Neural-network predictions for materials that may not exist (not simulated directly).

[ML-HSE06 hybrid DFT] La2RhCo3Sn4 in P-4m2: estimated band gap = 0.00 eV
[ML-r2SCAN meta-GGA] cubic Ga1 Ir1 W1(110) slab in F-43m: work function = 4.65 eV
[ML-r²SCAN+rVV10 with HSE06 band edges] TiIr3 (110) deposited on AgScO2 (0001) (remark: this method failed a lab check): electron barrier = 1.59 eV
[ML-r2SCAN meta-GGA] orthorhombic As1 B1 O4(010) slab in Cmmm: surface energy = 0.31 J/m²